Formula, Symmetry, Functional, Hole mass [m_e]
Cs₃Ga₂F₉, "R3̄c, No. 167", ML-DFT (r2SCAN), 27.4
SrTi3(BO3)4, C2, ML-r2SCAN+U, 21.1
ordered Mg₂Zr₀.₅Ti₂.₅O₈, "Cm, No. 8", ML-DFT (r2SCAN), 3.9
Cs₂Eu₂HgGe₂S₈, "P2₁, No. 4", ML-r2SCAN+rVV10, 37
SbPO4, I41/amd, ML-DFT (r2SCAN), 1.20
MgIn₂Se₄ (magnesium indium selenide), "R3̄m, No. 166", ML-r2SCAN+rVV10, 1.99
BaCa(SiO₃)F₂, "P6₃/m, No. 176", ML-HSE06 + spin-orbit coupling, 6.7
CuFeGaRhO5, Cmc21, ML-r2SCAN+U, 5.5